Machine-learning estimates for possibly hypothetical materials

monolayer PtSe2 on TiC(100)
functional: ML-r2SCAN+rVV10 with HSE06 band edges
remark: this method failed a lab check
Φ_Bn: 0.65 eV

tungstia (Pbcn, orthorhombic), N-for-O substitution (NO), at the defect's most favorable μ limit
functional: ML-r2SCAN with HSE06 band edges
remark: further charges may be stable
energy of defect formation with the Fermi level at the gap centre: 3.03 eV

C17H12Cl2N4O2S (P-1, triclinic)
functional: ML-r2SCAN+rVV10
formation energy per atom: -0.05 eV atom⁻¹

intermetallic TaNbPt(010) slab (Cmmm, orthorhombic)
functional: ML-DFT (r2SCAN)
surface formation energy: 2.47 J/m²

3C-metallic silver, hafnium dissolved at low concentration
functional: ML-DFT (r2SCAN)
heat of solution ΔH_sol from the pure element: 0.55 eV

orthorhombic Bi2MoO6(100) grown on cubic MgTe2(100)
functional: ML-r2SCAN+rVV10 with HSE06 band edges
VBO (Bi2MoO6 relative to MgTe2): -2.68 eV

C14H18Cl2N2S2 (P21/c, monoclinic)
functional: ML-r2SCAN+rVV10
shear elastic modulus: 5.3 GPa

amorphous W52B40Co8
functional: ML-DFT (r2SCAN)
remark: a learned potential made the glass; the modulus is about 15% above a fully relaxed glass's
E-modulus: 298 GPa

t-HfO2(001)/cubic RuTe2(100) interface
functional: ML-r2SCAN+rVV10
remark: this method failed a lab check
work of separation per unit area: 0.58 J/m²

Sb3Ru on amorphous HfSiO4
functional: ML-DFT (r2SCAN)
remark: a learned potential made the glass; this method failed a lab check
metal gate effective work function: 4.82 eV

Al in Mo at 550 K
functional: ML-DFT (r2SCAN)
grain boundary segregation free energy: -0.24 eV

Y4Ni3Si (yttrium nickel silicide) (Pmm2, orthorhombic)
functional: ML-DFT (r2SCAN)
predicted energy gap: 0.00 eV

amorphous Y2O3/InAs interface
functional: ML-r2SCAN with hybrid band edges
remark: a learned potential made the glass; this method failed a lab check
conduction band discontinuity (Y2O3 minus InAs): 3.05 eV

Ca11AlP9 (calcium aluminum phosphide) (Iba2, orthorhombic), P vacancy defect (VP)
functional: ML-r2SCAN with HSE06 band edges
remark: further charges may be stable
(0/-1) defect level above the top of the valence band: 1.80 eV

ScAu/InGaP2(110)
functional: ML-DFT (r2SCAN)
areal energy density of the interface: -0.27 J/m²

Mg2MnBe2SnTe6 (P4/nmm, tetragonal)
functional: ML-r2SCAN and r2SCAN+rVV10
static ε_r: 16.0